formula	theory	remark	result
Sr0.5Pb0.5Hf0.75Ge0.25O3/KTaO3 on GdScO3(001)	an ML model of a dielectric-dependent hybrid with spin–orbit coupling	this method failed a lab check	valence band offset of Sr0.5Pb0.5Hf0.75Ge0.25O3 with respect to KTaO3 1.0 eV
β-(AlxIn1−x)2O3 (x = 0.75)/β-AlGaO3 heterojunction, pseudomorphic on β-Al0.5Ga1.5O3(001)	an ML model of a dielectric-dependent hybrid with spin–orbit coupling	this method failed a lab check	valence band offset of β-Al1.5In0.5O3 with respect to β-AlGaO3 -0.1 eV
PbSnO3/Sr0.5Ca0.5Sn0.25Ti0.75O3 heterojunction, pseudomorphic on AgTaO3(001)	an ML model of a dielectric-dependent hybrid with spin–orbit coupling	this method failed a lab check	valence band offset of PbSnO3 with respect to Sr0.5Ca0.5Sn0.25Ti0.75O3 0.7 eV
β-Al0.5In0.25Ga1.25O3/β-Y2O3 heterojunction, pseudomorphic on β-Al1.5In0.25Ga0.25O3(010)	an ML model of a dielectric-dependent hybrid with spin–orbit coupling	this method failed a lab check	valence band offset of β-Al0.5In0.25Ga1.25O3 with respect to β-Y2O3 0.1 eV
LaLuO3/BaSnO3 heterojunction, pseudomorphic on La0.5Y0.5Sc0.75Lu0.25O3(001)	an ML model of a dielectric-dependent hybrid with spin–orbit coupling	this method failed a lab check	valence band offset of LaLuO3 with respect to BaSnO3 1.0 eV
KxNa1−xSbO3 (x = 0.5)/LaYO3 heterojunction, pseudomorphic on La0.5Bi0.5In0.5Y0.5O3(001)	an ML model of a dielectric-dependent hybrid with spin–orbit coupling	this method failed a lab check	valence band offset of K0.5Na0.5SbO3 with respect to LaYO3 -0.2 eV
NaSbO3/LaGaO3 heterojunction, pseudomorphic on SrTiO3(001)	an ML model of a dielectric-dependent hybrid with spin–orbit coupling	this method failed a lab check	valence band offset of NaSbO3 with respect to LaGaO3 -0.7 eV
LaScO3/SrxPb1−xTiO3 (x = 0.5) heterojunction, pseudomorphic on PbHf0.5Ti0.5O3(001)	an ML model of a dielectric-dependent hybrid with spin–orbit coupling	this method failed a lab check	valence band offset of LaScO3 with respect to Sr0.5Pb0.5TiO3 -0.9 eV
Sr0.5Pb0.5HfO3/SrHf0.75Ti0.25O3 on Ba0.5Sr0.5Hf0.75Ti0.25O3(001)	an ML model of a dielectric-dependent hybrid with spin–orbit coupling	this method failed a lab check	valence band offset of Sr0.5Pb0.5HfO3 with respect to SrHf0.75Ti0.25O3 1.0 eV
KTaO3/NaTaO3 on KTaO3(001)	an ML model of a dielectric-dependent hybrid with spin–orbit coupling	this method failed a lab check	valence band offset of KTaO3 with respect to NaTaO3 0.0 eV
LaScO3/BaZrxHf1−xO3 (x = 0.75) heterojunction, pseudomorphic on LaGa0.5Sc0.5O3(001)	an ML model of a dielectric-dependent hybrid with spin–orbit coupling	this method failed a lab check	valence band offset of LaScO3 with respect to BaZr0.75Hf0.25O3 0.4 eV
SrxPb1−xHfO3 (x = 0.5)/AgTaO3 heterojunction, pseudomorphic on SrTiO3(001)	an ML model of a dielectric-dependent hybrid with spin–orbit coupling	this method failed a lab check	valence band offset of Sr0.5Pb0.5HfO3 with respect to AgTaO3 0.4 eV